Machine-learning estimates, not calculations

P4/mmm CoPt(001) on Fd-3m LaMg2(100) was studied in ML-estimated r2SCAN+rVV10, where its work of separation equals 3.68 J/m².
a film of YCu₅(0001) on NiSi(001) was studied in ML-estimated r2SCAN+rVV10, where its work of separation equals 3.23 J/m².
a film of Pt(100) on MnPt(110) was studied in ML-estimated r2SCAN+rVV10, where its work of separation equals 4.54 J/m².
Within ML-estimated r2SCAN+rVV10, a film of HfTe₂(0001) on WB₂(0001) is found to have a work of separation of 1.45 J/m².
Within ML-estimated r2SCAN+rVV10, a film of RuO₂(110) on Ru(10-11) is found to have a work of separation of 3.01 J/m².
a film of SrSn(010) on RbO(011) was studied in ML-estimated r2SCAN+rVV10 (remark: this method failed a lab check: work of separation), where its work of separation equals 0.29 J/m².
a film of GaAs(110) on BaB₂Se₆(001) was studied in ML-estimated r2SCAN+rVV10, where its work of separation equals 0.27 J/m².
Within ML-estimated r2SCAN+rVV10, Ni(111)/LiYF₄(112) (scheelite structure) (remark: this method failed a lab check: a work of adhesion's change between two substrates) is found to have a work of separation of 0.59 J/m².
Within ML-estimated r2SCAN+rVV10, a film of NdPt₂(110) on GdScO₃(001) (remark: this method failed a lab check: work of separation) is found to have a work of separation of 1.96 J/m².
Within ML-estimated r2SCAN+rVV10, Au(001)/MoN(0001) (δ-MoN structure) (remark: this method has passed no lab check, and failed one on pairs that react) is found to have a work of separation of 1.92 J/m².
P63mc Ru7B3(11-20) on R-3m RbHoSe2(10-14) was studied in ML-estimated r2SCAN+rVV10 (remark: this method failed a lab check: work of separation), where its work of separation equals 1.54 J/m².
a film of PaN(111) on NbSb₂(20-1) was studied in ML-estimated r2SCAN+rVV10, where its work of separation equals 2.8 J/m².
Within ML-estimated r2SCAN+rVV10, a film of Mo₅Si₃(100) on BaSe(100) (remark: this method failed a lab check: work of separation) is found to have a work of separation of 1.15 J/m².
Within ML-estimated r2SCAN+rVV10, P4/nmm HfSiS(001) on I-42d CuInSe2(110) (remark: this method failed a lab check: work of separation) is found to have a work of separation of 0.28 J/m².
Within ML-estimated r2SCAN+rVV10, a film of PtSe₂(0001) on TaB(010) is found to have a work of separation of 2.47 J/m².
Within ML-estimated r2SCAN+rVV10, a film of Nb₂AlC(0001) on Al(111) is found to have a work of separation of 3.87 J/m².